Estimates for ideal, clean interfaces

tetragonal YSi2(001) deposited on SrTl(110); ML-r2SCAN+rVV10; work of separation (WoS): 1.54 J/m^2
hexagonal Si3N4(11-20) deposited on MgF2(110); ML-r2SCAN+rVV10; work of separation (WoS): 1.57 J/m^2
Hf(0001)/RuB2(210); ML-r2SCAN+rVV10 (remark: this method has passed no lab check, and failed one on pairs that react); interfacial cleavage energy: 5.01 J/m^2
BeTe(110) deposited on Bi2O2Te(103); ML-r2SCAN+rVV10; work of separation (WoS): 0.66 J/m^2
Te2O5(001) deposited on rhombohedral Al2O3(01-12); ML-r2SCAN+rVV10; work of separation (WoS): 1.49 J/m^2
ScAl3N4(010) [wurtzite (11-20)] deposited on BiGaO3(010); ML-r2SCAN+rVV10; work of separation (WoS): 1.2 J/m^2
SrTl(100) deposited on BaTe3(001); ML-r2SCAN+rVV10 (remark: this method failed a lab check: work of separation); work of separation (WoS): 2.2 J/m^2
P3121 GeO2(10-10) on P21/m ZrS3(001); ML-r2SCAN+rVV10; work of separation (WoS): 0.24 J/m^2
CuAl2(110) deposited on FeSn(20-21); ML-r2SCAN+rVV10; work of separation (WoS): 2.06 J/m^2
polar orthorhombic ZrO2(210) deposited on Ca2SiO4(010); ML-r2SCAN+rVV10; work of separation (WoS): 1.98 J/m^2
P4/mmm FeNi(001) on R-3m KNdS2(0001); ML-r2SCAN+rVV10 (remark: this method failed a lab check: work of separation); work of separation (WoS): 0.35 J/m^2
LaZn5(10-10) deposited on P(010); ML-r2SCAN+rVV10 (remark: this method failed a lab check: work of separation); work of separation (WoS): 1.36 J/m^2
Cu(110) deposited on BaSnF6(10-10); ML-r2SCAN+rVV10 (remark: this method failed a lab check: work of separation); work of separation (WoS): 0.42 J/m^2
TbTe(100) deposited on LaPt2(100); ML-r2SCAN+rVV10; work of separation (WoS): 1.57 J/m^2
Si(110) deposited on KTaO3(110); ML-r2SCAN+rVV10; work of separation (WoS): 1.69 J/m^2
P-3m1 TiSe2(0001) on P63/mmc Ti2AlN(0001); ML-r2SCAN+rVV10; work of separation (WoS): 2.73 J/m^2
Bi2Te3(0001) deposited on Ag3PS4(010); ML-r2SCAN+rVV10; work of separation (WoS): 0.27 J/m^2
NiAl(110)/Li2O(111); ML-r2SCAN+rVV10 (remark: this method failed a lab check: a work of adhesion's change between two substrates); interfacial cleavage energy: 0.62 J/m^2
Pt(111)/CaTiO3(100); ML-r2SCAN+rVV10 (remark: this method failed a lab check: a work of adhesion's change between two substrates); interfacial cleavage energy: 1.11 J/m^2
ZrTe(10-11) deposited on hexagonal Co(10-10); ML-r2SCAN+rVV10; work of separation (WoS): 3.11 J/m^2
Ag2F(01-11) deposited on Sn(100); ML-r2SCAN+rVV10; work of separation (WoS): 1.24 J/m^2
HfGe2(010) deposited on PtSn2(111); ML-r2SCAN+rVV10; work of separation (WoS): 1.82 J/m^2
P21 HfZrO4(001) [ferroelectric hafnia (100)] on I4/mmm CaO2(001); ML-r2SCAN+rVV10; work of separation (WoS): 0.88 J/m^2
NbAs2(20-1) deposited on CuAl2(110); ML-r2SCAN+rVV10; work of separation (WoS): 2.04 J/m^2
R-3m Ti8C5(01-15) on P6/mmm BaAg5(0001); ML-r2SCAN+rVV10; work of separation (WoS): 2.25 J/m^2
ScRh3(111) deposited on MgF2(101); ML-r2SCAN+rVV10 (remark: this method failed a lab check: work of separation); work of separation (WoS): 0.98 J/m^2
TiTc(110) deposited on hexagonal BN(0001); ML-r2SCAN+rVV10 (remark: this method failed a lab check: work of separation); work of separation (WoS): 1.25 J/m^2
CdZnTe2(001) [zincblende (100)] deposited on CaTe(100); ML-r2SCAN+rVV10; work of separation (WoS): 0.61 J/m^2
Mo5Ge3(100) deposited on trigonal SiO2(01-11); ML-r2SCAN+rVV10 (remark: this method failed a lab check: work of separation); work of separation (WoS): 1.68 J/m^2
SrSn(010) deposited on Mo5Si3(110); ML-r2SCAN+rVV10; work of separation (WoS): 1.35 J/m^2
SnO2(100) deposited on CaZrO3(001); ML-r2SCAN+rVV10; work of separation (WoS): 2.4 J/m^2
ScAl3(100) deposited on CsAu(110); ML-r2SCAN+rVV10 (remark: this method failed a lab check: work of separation); work of separation (WoS): 1.34 J/m^2